## AgCuCdSiS4 [I-4], Cu vacancy defect (VCu), in the growth that favours it most
ML-r2SCAN with HSE06 band edges results
remark: further charges may be stable
defect formation energy ΔHD,q (q = 0, EF = EV): 1.03 eV

## ordered Ga0.25Al0.75P [P-43m], Mg replacing Ga (MgGa), in the growth that favours it most
ML-r2SCAN with HSE06 band edges results
remark: further charges may be stable
defect formation energy ΔHD,q (q = 0, EF = EV): 1.67 eV

## melilite-type Ba2ZnGe2O7, Li replacing Zn (LiZn), in the growth that favours it most
ML-r2SCAN with HSE06 band edges results
remark: further charges may be stable
defect formation energy ΔHD,q (q = 0, EF = EV): 1.80 eV

## AgHoO2 [R-3m], Ho self-interstitial (Ho_i), in the growth that favours it most
ML-r2SCAN with HSE06 band edges results
remark: further charges may be stable
defect formation energy ΔHD,q (q = 0, EF = EV): 7.35 eV

## Cs3In(O2)3 [R32], F on O's site, in the growth that favours it most
ML-r2SCAN with HSE06 band edges results
remark: further charges may be stable
defect formation energy ΔHD,q (q = 0, EF = EV): 1.05 eV

## InGa3O6 [P-1], Dy on In's site, in the growth that favours it most
ML-r2SCAN with HSE06 band edges results
remark: further charges may be stable
defect formation energy ΔHD,q (q = 0, EF = EV): 0.84 eV

## Mg3MnTe4 [P-3m1], I replacing Te (ITe), in the growth that favours it most
ML-r2SCAN with HSE06 band edges results
remark: further charges may be stable
defect formation energy ΔHD,q (q = 0, EF = EV): 1.11 eV

## Ta9Si4B3Pb3O38 [P-62m], Cu replacing Si (CuSi), in the growth that favours it most
ML-r2SCAN with HSE06 band edges results
remark: further charges may be stable
defect formation energy ΔHD,q (q = 0, EF = EV): 2.55 eV

## Tb3CuSiSe7 [P63], Sc on Tb's site, in the growth that favours it most
ML-r2SCAN with HSE06 band edges results
remark: further charges may be stable
defect formation energy ΔHD,q (q = 0, EF = EV): 0.26 eV

## Bi(IO3)3 [P2_1/c], I vacancy defect (VI), in the growth that favours it most
ML-r2SCAN with HSE06 band edges results
remark: further charges may be stable
defect formation energy ΔHD,q (q = 0, EF = EV): 4.04 eV

## InSiP3 [Pnma], Ge replacing P (GeP), in the growth that favours it most
ML-r2SCAN with HSE06 band edges results
remark: further charges may be stable
defect formation energy ΔHD,q (q = 0, EF = EV): 0.82 eV

## CuZn2InSe4 [I-42m], Ca replacing In (CaIn), in the growth that favours it most
ML-r2SCAN with HSE06 band edges results
remark: further charges may be stable
defect formation energy ΔHD,q (q = 0, EF = EV): 1.91 eV

## MgCdSn2As4 [I-4], Li replacing Mg (LiMg), in the growth that favours it most
ML-r2SCAN+rVV10 with HSE06 band edges results
remark: further charges may be stable
defect formation energy ΔHD,q (q = 0, EF = EV): 0.97 eV

## MgCdSe2 [Pmn21], Cd on Mg's site, in the growth that favours it most
ML-r2SCAN+rVV10 with HSE06 band edges results
remark: further charges may be stable
defect formation energy ΔHD,q (q = 0, EF = EV): -0.02 eV

## ordered CdTe0.75S0.25 [Pmn2_1], antisite Te on the S sublattice (TeS), in the growth that favours it most
ML-r2SCAN+rVV10 with HSE06 band edges results
remark: further charges may be stable
defect formation energy ΔHD,q (q = 0, EF = EV): -0.03 eV

## PbSiC2 [P-62m], P replacing Si (PSi), in the growth that favours it most
ML-r2SCAN with HSE06 band edges results
remark: further charges may be stable
defect formation energy ΔHD,q (q = 0, EF = EV): 0.97 eV

## Ag2GaBSe4 [I-4], Mg replacing Ga (MgGa), in the growth that favours it most
ML-r2SCAN with HSE06 band edges results
remark: further charges may be stable
defect formation energy ΔHD,q (q = 0, EF = EV): 0.92 eV

## SrNbF7 [P2_1/m], Ga replacing Nb (GaNb), in the growth that favours it most
ML-r2SCAN with HSE06 band edges results
remark: further charges may be stable
defect formation energy ΔHD,q (q = 0, EF = EV): 2.80 eV

## Na2SbNbO6 [R3], interstitial H (H_i), in the growth that favours it most
ML-r2SCAN with HSE06 band edges results
remark: further charges may be stable
defect formation energy ΔHD,q (q = 0, EF = EV): 1.47 eV

## Sr2Bi2O2Se3 [C2/m], antisite Sr on the Bi sublattice (SrBi), in the growth that favours it most
ML-r2SCAN with HSE06 band edges results
remark: further charges may be stable
defect formation energy ΔHD,q (q = 0, EF = EV): 0.93 eV

## MgBeS2 [Pmn2_1], Be vacancy defect (VBe), in the growth that favours it most
ML-r2SCAN with HSE06 band edges results
remark: further charges may be stable
defect formation energy ΔHD,q (q = 0, EF = EV): 2.36 eV

## SiNb2O7 [C2/m], S replacing O (SO), in the growth that favours it most
ML-r2SCAN with HSE06 band edges results
remark: further charges may be stable
defect formation energy ΔHD,q (q = 0, EF = EV): 1.76 eV

## MgNiTeSe [R3m], O on Te's site, in the growth that favours it most
ML-r2SCAN+rVV10 with HSE06 band edges results
remark: further charges may be stable
defect formation energy ΔHD,q (q = 0, EF = EV): 2.41 eV

## Y2ZnCd7Te8S3 [P2_1], antisite Zn on the Cd sublattice (ZnCd), in the growth that favours it most
ML-r2SCAN+rVV10 with HSE06 band edges results
remark: further charges may be stable
defect formation energy ΔHD,q (q = 0, EF = EV): 0.08 eV

## HgBeS2 [Pna21], La on Hg's site, in the growth that favours it most
ML-r2SCAN+rVV10 with HSE06 band edges results
remark: further charges may be stable
defect formation energy ΔHD,q (q = 0, EF = EV): 2.44 eV

## MgCoS2 [P21/c], Mg vacancy, in the growth that favours it most
ML-r2SCAN+rVV10 with HSE06 band edges results
remark: further charges may be stable
defect formation energy ΔHD,q (q = 0, EF = EV): 1.89 eV

## ordered GaAs0.5P0.5 [R3m], Zn replacing Ga (ZnGa), in the growth that favours it most
ML-r2SCAN with HSE06 band edges results
remark: further charges may be stable
defect formation energy ΔHD,q (q = 0, EF = EV): 0.68 eV

## Cu3SbSe3 [Pnma], N on Se's site, in the growth that favours it most
ML-r2SCAN with HSE06 band edges results
remark: further charges may be stable
defect formation energy ΔHD,q (q = 0, EF = EV): 2.98 eV

## Sn(OH)I [P2_1/m], Rh replacing Sn (RhSn), in the growth that favours it most
ML-r2SCAN with HSE06 band edges results
remark: further charges may be stable
defect formation energy ΔHD,q (q = 0, EF = EV): 2.03 eV

## Rb2Pd3Se4 [Fddd], N on Se's site, in the growth that favours it most
ML-r2SCAN+rVV10 with HSE06 band edges results
remark: further charges may be stable
defect formation energy ΔHD,q (q = 0, EF = EV): 3.13 eV

## Pb3BiAuS5 [R3m], Pm replacing Pb (PmPb), in the growth that favours it most
ML-r2SCAN with HSE06 band edges results
remark: further charges may be stable
defect formation energy ΔHD,q (q = 0, EF = EV): 0.77 eV

## CoGeTe [Pbca], Sb replacing Te (SbTe), in the growth that favours it most
ML-r2SCAN with HSE06 band edges results
remark: further charges may be stable
defect formation energy ΔHD,q (q = 0, EF = EV): 0.80 eV